Estimates, from a fitted model

Columns: ML-estimated incompressibility [GPa]; ML-estimated modulus of rigidity [GPa]
Ag$_{3}$S$_{2}$Pt: 76, 17.2
LiCs$_{3}$(RhS$_{3}$)$_{2}$: 22.9, 11.4
Rb$_{0.6}$Li$_{0.4}$H: 13.6, 11.6
Yb$_{6}$WO$_{12}$: 162, 73
Hf$_{2}$Al$_{0.56}$N$_{0.44}$Si: 166, 103
Ga$_{0.86}$Al$_{0.14}$Sb: 57, 33.0
Gd$_{6}$MoO$_{12}$: 142, 65
Er$_{2}$Zr$_{4}$N$_{6}$C: 210, 153
As$_{2}$Cd$_{2}$Yb: 59, 30.9
TmO (Fm$\bar{3}$m, No. 225): 155, 89
Sc3AlCN: 134, 103
Ba$_{3}$Mn$_{2}$Sn$_{3}$O$_{13}$: 112, 51
Nb$_{3}$Pt$_{0.1}$Au$_{0.9}$: 205, 73
CsK$_{2}$TbV$_{2}$O$_{8}$: 47.5, 24.6
C2O6SrZn: 86, 37.2
CdFe2Se4: 35.7, 14.6